Machine-learning estimates, not calculations

With ML-estimated HSE06, we obtain for the H_i-K_i pair in monoclinic HfO2 (remark: shallow levels aren't counted) a +2/0 level relative to the VBM of 3.74 eV.